Surrogate-model predictions

Within ML-predicted r²SCAN+rVV10, the cubic NaF(100)/orthorhombic GeAsSe(001) interface is found to have an interfacial work of separation of 0.22 J/m².
Within ML-predicted r²SCAN+rVV10, a film of Pb(111) on SnO$_2$(101) (remark: this method failed a lab check: a work of adhesion's change between two substrates) is found to have an interfacial work of separation of 1.01 J/m².
P-62m Pt2Ge(10-10)/P4/mmm K2PtCl4(201) was studied in ML-predicted r²SCAN+rVV10 (remark: this method failed a lab check: work of separation), where its interfacial work of separation equals 0.55 J/m².
Within ML-predicted r²SCAN+rVV10, P6/mmm VB2(10-11) on P6/mmm LaCu2(10-11) is found to have an interfacial work of separation of 3.13 J/m².
the cubic MgAu(100)/orthorhombic TiSi(210) interface was studied in ML-predicted r²SCAN+rVV10, where its interfacial work of separation equals 2.11 J/m².
Within ML-predicted r²SCAN+rVV10, P-3m1 SrZn2As2(0001) on Pnma ThS2(001) is found to have an interfacial work of separation of 1.14 J/m².
Within ML-predicted r²SCAN+rVV10, Fm-3m Co(100) on P4/nmm Bi2OS2(001) (remark: this method failed a lab check: work of separation) is found to have an interfacial work of separation of 2.2 J/m².
Within ML-predicted r²SCAN+rVV10, P6/mmm ScB2(0001) on Fm-3m ScB12(111) is found to have an interfacial work of separation of 7.53 J/m².
the hexagonal CoSn(10-10)/rhombohedral As(0001) interface was studied in ML-predicted r²SCAN+rVV10, where its interfacial work of separation equals 1.37 J/m².
a film of Pb(111) on OsO$_2$(101) was studied in ML-predicted r²SCAN+rVV10 (remark: this method has passed no lab check, and failed one on pairs that react), where its interfacial work of separation equals 1.11 J/m².
Within ML-predicted r²SCAN+rVV10, Fm-3m Pd(110) on Fm-3m CoSi2(111) is found to have an interfacial work of separation of 4.06 J/m².
Within ML-predicted r²SCAN+rVV10, the tetragonal MoSi$_2$(001)/hexagonal Os(10-10) interface is found to have an interfacial work of separation of 4.97 J/m².